Approximate values from a learned model for real and hypothetical materials

Calculations on Y2Se2O7 (P-1) with ML-r2SCAN+U (remark: without LO-TO splitting) yield a highest zone-center phonon frequency of 860 cm⁻¹.
Calculations on GeIrSe (Cmc21) with ML-r²SCAN (remark: without LO-TO splitting) yield a highest zone-center phonon frequency of 293 cm⁻¹.
With ML-r²SCAN, we obtain for Sr27Y8Ge12O13 (I4/m) (remark: without LO-TO splitting) a highest zone-center phonon frequency of 416 cm⁻¹.
Calculations on Rb2TiBi6Pb4O16 (P21/c) with ML-r²SCAN (remark: without LO-TO splitting) yield a highest zone-center phonon frequency of 698 cm⁻¹.
Calculations on YAg8Ga4 (I4/mmm) with ML-r²SCAN (remark: without LO-TO splitting) yield a highest zone-center phonon frequency of 217 cm⁻¹.
With ML-r2SCAN+rVV10, we obtain for K3SrLuSn2HgAs6 (C2) (remark: without LO-TO splitting) a highest zone-center phonon frequency of 230 cm⁻¹.
Calculations on CaYAgTe3 (Pna21) with ML-r2SCAN+rVV10 (remark: without LO-TO splitting) yield a highest zone-center phonon frequency of 186 cm⁻¹.
Calculations on LaScGa2O6 (Pmc21) with ML-r²SCAN (remark: without LO-TO splitting) yield a highest zone-center phonon frequency of 694 cm⁻¹.
With ML-r2SCAN+rVV10, we obtain for C6H4N3NaO3S (R3m) (remark: without LO-TO splitting) a highest zone-center phonon frequency of 3280 cm⁻¹.
With ML-r2SCAN+U, we obtain for SrMg4O5 (Immm) (remark: without LO-TO splitting) a highest zone-center phonon frequency of 641 cm⁻¹.
With ML-r2SCAN+U, we obtain for CaMnHfO4 (Pnma) (remark: without LO-TO splitting) a highest zone-center phonon frequency of 712 cm⁻¹.
With ML-r2SCAN+rVV10, we obtain for CdInPO (R3m) (remark: without LO-TO splitting) a highest zone-center phonon frequency of 450 cm⁻¹.
With ML-r²SCAN, we obtain for NdMoO4Cl (Pbam) (remark: without LO-TO splitting) a highest zone-center phonon frequency of 992 cm⁻¹.
Calculations on calcite-type BaCO3 with ML-r²SCAN (remark: without LO-TO splitting) yield a highest zone-center phonon frequency of 1453 cm⁻¹.
Calculations on ThCu3Ni12O26 (P21) with ML-r2SCAN+U (remark: without LO-TO splitting) yield a highest zone-center phonon frequency of 714 cm⁻¹.
Calculations on Ba2Ni7F18 (P-1) with ML-r2SCAN+U (remark: without LO-TO splitting) yield a highest zone-center phonon frequency of 521 cm⁻¹.